Estimated by a model fitted to DFT

crystal, method, remark, result
hexagonal Co(10-10) on an orthorhombic Ba2ZnBi2(010) substrate, ML-r²SCAN+rVV10, this method failed a lab check: work of separation, separation work 1.45 J/m^2
Fm-3m Na2O(111) on I-42d CdGeAs2(101), ML-r²SCAN+rVV10, -, separation work 0.4 J/m^2
Ba(110) bonded to CeO2(110), ML-r²SCAN+rVV10, this method failed a lab check: a work of adhesion's change between two substrates, ideal work of separation (W_sep) 1.91 J/m^2
cubic NbIr3(100) on a cubic YMg(100) substrate, ML-r²SCAN+rVV10, -, separation work 4.61 J/m^2
orthorhombic Pd3S(111) on an orthorhombic WP2(021) substrate, ML-r²SCAN+rVV10, -, separation work 2.98 J/m^2
cubic Ge(110) on an orthorhombic PdSe2(001) substrate, ML-r²SCAN+rVV10, -, separation work 0.68 J/m^2
P63/mmc PtSn(10-11) on Im-3m Na(100), ML-r²SCAN+rVV10, -, separation work 1.79 J/m^2
Im-3m W(100) on Imma BaAg2(011), ML-r²SCAN+rVV10, -, separation work 2.3 J/m^2
trigonal La2O3(01-11) on a trigonal Ac2O3(0001) substrate, ML-r²SCAN+rVV10, -, separation work 1.43 J/m^2
cubic CoSi(100) on a cubic Cr(111) substrate, ML-r²SCAN+rVV10, -, separation work 3.7 J/m^2
Pm-3m VRh3(100) on Fm-3m AgCl(110), ML-r²SCAN+rVV10, this method failed a lab check: work of separation, separation work 2.01 J/m^2
Pd(001) bonded to MgCO3(10−14), ML-r²SCAN+rVV10, this method failed a lab check: a work of adhesion's change between two substrates, ideal work of separation (W_sep) 0.67 J/m^2
hexagonal ZrTe(11-20) on a triclinic CaGe2O5(100) substrate, ML-r²SCAN+rVV10, this method failed a lab check: work of separation, separation work 1.24 J/m^2
C2/c NdNbO4(22-1) on R-3m NaHoS2(0001), ML-r²SCAN+rVV10, -, separation work 0.6 J/m^2
I4/m Hf5Te4(110) on Fd-3m LaRu2(110), ML-r²SCAN+rVV10, -, separation work 2.71 J/m^2
trigonal Sb2Te(0001) on a hexagonal Zr(0001) substrate, ML-r²SCAN+rVV10, -, separation work 1.94 J/m^2
Na(110) bonded to SrMoO3(110), ML-r²SCAN+rVV10, "this method has passed no lab check, and failed one on pairs that react", ideal work of separation (W_sep) 0.8 J/m^2
TiSi2(010) [Fddd] on a trigonal GeO2(10-11) substrate, ML-r²SCAN+rVV10, this method failed a lab check: work of separation, separation work 1.69 J/m^2
orthorhombic ScGe(010) on an orthorhombic WTe2(001) substrate, ML-r²SCAN+rVV10, -, separation work 0.95 J/m^2
P6/mmm FeSn(10-10) on Fm-3m Au(110), ML-r²SCAN+rVV10, -, separation work 2.31 J/m^2
P63/mmc Ti(10-10) on Cmcm LaRh(001), ML-r²SCAN+rVV10, -, separation work 3.16 J/m^2
orthorhombic Cu3Sn(100) on a cubic ZnAl2O4(111) substrate, ML-r²SCAN+rVV10, this method failed a lab check: work of separation, separation work 2.14 J/m^2
rhombohedral Ni3C(01-12) on an orthorhombic Si2N2O(010) substrate, ML-r²SCAN+rVV10, this method failed a lab check: work of separation, separation work 2.62 J/m^2
orthorhombic BaAg2(011) on a cubic YPt3(111) substrate, ML-r²SCAN+rVV10, -, separation work 1.93 J/m^2
rhombohedral Ni3C(10-14) on a W(100) [Im-3m] substrate, ML-r²SCAN+rVV10, -, separation work 5.65 J/m^2
hexagonal NbGe2(10-10) on a rhombohedral CuRhO2(10-14) substrate, ML-r²SCAN+rVV10, this method failed a lab check: work of separation, separation work 2.64 J/m^2
Cmcm CrB(010) on Pm-3m SrTl(100), ML-r²SCAN+rVV10, -, separation work 2.91 J/m^2
monoclinic Hf2Te(001) on a cubic ZrW2(100) substrate, ML-r²SCAN+rVV10, -, separation work 2.5 J/m^2
P63/mmc Os(0001) on C2/c GdNbO4(22-1), ML-r²SCAN+rVV10, this method failed a lab check: work of separation, separation work 1.71 J/m^2
cubic LaPt2(100) on a cubic CdO(100) substrate, ML-r²SCAN+rVV10, this method failed a lab check: work of separation, separation work 1.93 J/m^2
orthorhombic YGe(111) on a tetragonal In(001) substrate, ML-r²SCAN+rVV10, -, separation work 1.28 J/m^2
Pnma PdGe(111) on Fm-3m NbC(100), ML-r²SCAN+rVV10, -, separation work 1.69 J/m^2